A fitted model's guesses for real and hypothetical materials (not simulated directly):

film of trigonal MgBr$_{2}$(0001) on tetragonal AlInP$_{2}$(112) [zincblende (110)]
functional: ML-r2SCAN+rVV10 with HSE06 band edges
valence band offset of MgBr$_{2}$ with respect to AlInP$_{2}$: -2.23 eV

film of hexagonal MoTe$_{2}$(0001) on cubic CdSe(110), lattice match 2
functional: ML-r2SCAN+rVV10 with HSE06 band edges
valence band offset of MoTe$_{2}$ with respect to CdSe: 0.87 eV

Ca3BiN (110) (Pm-3m)/potassium hexachloroplatinate (110) (Fm-3m)
functional: ML-r2SCAN+rVV10 with HSE06 band edges
valence band offset of Ca$_{3}$BiN with respect to K$_{2}$PtCl$_{6}$: 2.69 eV

film of rhombohedral NaLuS$_{2}$(0001) on orthorhombic Sr$_{2}$SnS$_{4}$(010)
functional: ML-r2SCAN+rVV10 with HSE06 band edges
valence band offset of NaLuS$_{2}$ with respect to Sr$_{2}$SnS$_{4}$: 0.34 eV

film of cubic SrZrO$_{3}$(110) on cubic Mg$_{2}$Ge(110)
functional: ML-r2SCAN+rVV10 with HSE06 band edges
valence band offset of SrZrO$_{3}$ with respect to Mg$_{2}$Ge: -4.12 eV

film of hexagonal MoSe$_{2}$(0001) on monoclinic TiS$_{3}$(10$\bar{1}$)
functional: ML-r2SCAN+rVV10 with HSE06 band edges
valence band offset of MoSe$_{2}$ with respect to TiS$_{3}$: 0.17 eV

film of tetragonal Cu$_{2}$HgSiTe$_{4}$(110) on orthorhombic AlInN$_{2}$(010) [wurtzite (10-10)], lattice match 2
functional: ML-r2SCAN+rVV10 with HSE06 band edges
valence band offset of Cu$_{2}$HgSiTe$_{4}$ with respect to AlInN$_{2}$: 1.42 eV

film of trigonal SrMg$_{2}$Sb$_{2}$(10$\bar{1}$1) on cubic SrSe(100)
functional: ML-r2SCAN+rVV10 with HSE06 band edges
valence band offset of SrMg$_{2}$Sb$_{2}$ with respect to SrSe: 1.58 eV

film of m-LaVO$_{4}$(001) on tetragonal TeO$_{2}$(101)
functional: ML-r2SCAN+rVV10 with HSE06 band edges
valence band offset of LaVO$_{4}$ with respect to TeO$_{2}$: -1.13 eV

film of cubic SiC$_{2}$N$_{4}$(110) on orthorhombic GeS(001)
functional: ML-r2SCAN+rVV10 with HSE06 band edges
valence band offset of SiC$_{2}$N$_{4}$ with respect to GeS: -2.27 eV

film of rhombohedral RbYS$_{2}$(10$\bar{1}$4) on monoclinic Ga$_{2}$O$_{3}$(100)
functional: ML-r2SCAN+rVV10 with HSE06 band edges
valence band offset of RbYS$_{2}$ with respect to Ga$_{2}$O$_{3}$: 2.21 eV

Fd-3m C(111) on P-3m1 MgCl2(0001)
functional: ML-r2SCAN+rVV10 with HSE06 band edges
valence band offset of C with respect to MgCl$_{2}$: 1.86 eV

film of orthorhombic BaB$_{2}$Se$_{6}$(001) on orthorhombic Na$_{2}$S$_{5}$(011)
functional: ML-r2SCAN+rVV10 with HSE06 band edges
valence band offset of BaB$_{2}$Se$_{6}$ with respect to Na$_{2}$S$_{5}$: -0.45 eV

film of orthorhombic Sr$_{2}$Si(001) on cubic CdS(110)
functional: ML-r2SCAN+rVV10 with HSE06 band edges
valence band offset of Sr$_{2}$Si with respect to CdS: 1.80 eV

P4/mbm RbAlF4(100) on I-4 ZnAl2Se4(100)
functional: ML-r2SCAN+rVV10 with HSE06 band edges
valence band offset of RbAlF$_{4}$ with respect to ZnAl$_{2}$Se$_{4}$: -2.44 eV

film of rhombohedral Sb$_{2}$Te$_{3}$(0001) on trigonal Ag$_{2}$BaS$_{2}$(0001)
functional: ML-r2SCAN+rVV10 with HSE06 band edges
valence band offset of Sb$_{2}$Te$_{3}$ with respect to Ag$_{2}$BaS$_{2}$: 0.34 eV

film of tetragonal Cu$_{2}$CdSnS$_{4}$(001) on rhombohedral NaTlO$_{2}$(10$\bar{1}$4)
functional: ML-r2SCAN+rVV10 with HSE06 band edges
valence band offset of Cu$_{2}$CdSnS$_{4}$ with respect to NaTlO$_{2}$: 1.16 eV

film of orthorhombic LaInO$_{3}$(100) on orthorhombic Bi$_{2}$S$_{3}$(100)
functional: ML-r2SCAN+rVV10 with HSE06 band edges
valence band offset of LaInO$_{3}$ with respect to Bi$_{2}$S$_{3}$: -1.16 eV

film of tetragonal InPS$_{4}$(100) on hexagonal MoTe$_{2}$(0001)
functional: ML-r2SCAN+rVV10 with HSE06 band edges
valence band offset of InPS$_{4}$ with respect to MoTe$_{2}$: -2.03 eV

Fm-3m NaI(110) on Fm-3m HoN(100)
functional: ML-r2SCAN+rVV10 with HSE06 band edges
remark: 4f levels left out
valence band offset of NaI with respect to HoN: -2.04 eV

film of P-AuBr(001) on orthorhombic LaFeO$_{3}$(100)
functional: ML-r2SCAN+rVV10 with HSE06 band edges
valence band offset of AuBr with respect to LaFeO$_{3}$: 0.61 eV

P42/mnm MgSb2O6(001) on I4/mmm Ba2HfS4(001)
functional: ML-r2SCAN+rVV10 with HSE06 band edges
valence band offset of MgSb$_{2}$O$_{6}$ with respect to Ba$_{2}$HfS$_{4}$: -1.09 eV

film of cubic ZnAl$_{2}$O$_{4}$(100) on tetragonal Ba$_{2}$SnO$_{4}$(001)
functional: ML-r2SCAN+rVV10 with HSE06 band edges
valence band offset of ZnAl$_{2}$O$_{4}$ with respect to Ba$_{2}$SnO$_{4}$: -1.53 eV

film of cubic Rb$_{2}$Se(110) on cubic Ca$_{3}$SnO(110), lattice match 3
functional: ML-r2SCAN+rVV10 with HSE06 band edges
valence band offset of Rb$_{2}$Se with respect to Ca$_{3}$SnO: -3.18 eV